Estimates, from a fitted model

# ML-estimated polycrystalline Young's modulus [GPa]; ML-estimated bulk modulus [GPa]; ML-estimated average atomic volume [Å³/atom]; ML-estimated linear expansion coefficient [10⁻⁶/K]
Nd4Co2Pb0.0193In0.9457Ge4: 115 84 21 12.8
Zr<sub>0.8</sub>Ti<sub>0.2</sub>C<sub>0.96</sub>: 406 221 12.7 7.5
Ti<sub>0.55</sub>Zr<sub>0.45</sub>B<sub>2</sub> (P6/mmm): 551 241 9.3 6.4
MnHf<sub>3</sub>N: 231 174 16.0 8.3
Fe<sub>0.92</sub>Ni<sub>0.08</sub>: 185 148 11.9 11.6
Ca10TiNb4Si6C5: 120 82 19.8 10.5
AlAu: 118 124 16.9 15.4
Ti0.94W0.06C: 470 249 10.5 7.9